A fitted model's guesses for known or invented materials (not calculations):

Within ML-r2SCAN with HSE06 band edges, a Tm$_{Sr}$ center in Sr$_3$B$_2$S$_6$ (#15) (in the growth that favours it most) (remark: further charges may be stable) is found to have an E$_{form}$ (E$_F$ at midgap) of 1.02 eV. A V$_{B}$ center in CuBSe$_2$ (#33) (in the growth that favours it most) was studied in ML-r2SCAN with HSE06 band edges (remark: further charges may be stable), where its E$_{form}$ (E$_F$ at midgap) equals -0.36 eV. Within ML-r2SCAN with HSE06 band edges, a Li$_{i}$ center in LiSn$_2$N$_3$ (#36) (in the growth that favours it most) (remark: further charges may be stable) is found to have an E$_{form}$ (E$_F$ at midgap) of -0.14 eV. Within ML-r2SCAN with HSE06 band edges, Zn on Ga's site in GaN (P63mc) (in the growth that favours it most) (remark: further charges may be stable) is found to have an E$_{form}$ (E$_F$ at midgap) of 1.53 eV. A Ni$_{Mg}$ center in Ca$_2$MgO$_3$ (#164) was studied in an ML model of the study of a defect (r2SCAN, against HSE06's band edges, with one trapped carrier's self-interaction removed) (remark: further charges may be stable), where its E$_f$(defect) at E$_F$ = (E$_V$ + E$_C$)/2 for the most favorable chemical potentials equals 0.18 eV. Within ML-r2SCAN+rVV10 with HSE06 band edges, a N$_{S}$ center in Li$_2$P$_2$S$_6$ (#12) (in the growth that favours it most) (remark: further charges may be stable) is found to have an E$_{form}$ (E$_F$ at midgap) of 1.59 eV. A V$_{P}$ center in Cs$_7$Li$_6$Si$_2$As$_6$P (#2) (in the growth that favours it most) was studied in ML-r2SCAN with HSE06 band edges (remark: further charges may be stable), where its E$_{form}$ (E$_F$ at midgap) equals 1.02 eV. A N$_{O}$ center in scandium oxychloride (#59) (in the growth that favours it most) was studied in ML-r2SCAN+rVV10 with HSE06 band edges (remark: further charges may be stable), where its E$_{form}$ (E$_F$ at midgap) equals 1.19 eV. Within ML-r2SCAN with HSE06 band edges, a La$_{Sr}$ center in Sr$_4$Zr$_3$SnO$_{12}$ (#2) (in the growth that favours it most) (remark: further charges may be stable) is found to have an E$_{form}$ (E$_F$ at midgap) of -0.55 eV. Within ML-r2SCAN with HSE06 band edges, a F$_{O}$ center in zinc tungstate (#13) (in the growth that favours it most) (remark: further charges may be stable) is found to have an E$_{form}$ (E$_F$ at midgap) of -0.73 eV. Within an ML model of the study of a defect (r2SCAN+rVV10, against HSE06's band edges), interstitial H in Sm3CoGaS7 (P63) (remark: further charges may be stable) is found to have an E$_f$(defect) at E$_F$ = (E$_V$ + E$_C$)/2 for the most favorable chemical potentials of 1.39 eV. A V$_{S}$ center in Rb$_2$Au$_2$SnS$_4$ (#2) (in the growth that favours it most) was studied in ML-r2SCAN+rVV10 with HSE06 band edges (remark: further charges may be stable), where its E$_{form}$ (E$_F$ at midgap) equals 1.11 eV. Within an ML model of the study of a defect (r2SCAN+rVV10, against HSE06's band edges, with one trapped carrier's self-interaction removed), Al on Zn's site in Zn4Te3Se (P-43m) (remark: further charges may be stable) is found to have an E$_f$(defect) at E$_F$ = (E$_V$ + E$_C$)/2 for the most favorable chemical potentials of 0.19 eV. Within ML-r2SCAN+rVV10 with HSE06 band edges, a N$_{Te}$ center in molybdenum ditelluride (#194) (in the growth that favours it most) (remark: further charges may be stable) is found to have an E$_{form}$ (E$_F$ at midgap) of 1.46 eV. Within ML-r2SCAN with HSE06 band edges, a Nd$_{Mg}$ center in AgMgInF$_6$ (#102) (in the growth that favours it most) (remark: further charges may be stable) is found to have an E$_{form}$ (E$_F$ at midgap) of 1.90 eV. Within ML-r2SCAN+rVV10 with HSE06 band edges, a Sr$_{Be}$ center in Li$_2$BeSnTe$_4$ (#82) (in the growth that favours it most) (remark: further charges may be stable) is found to have an E$_{form}$ (E$_F$ at midgap) of 1.77 eV.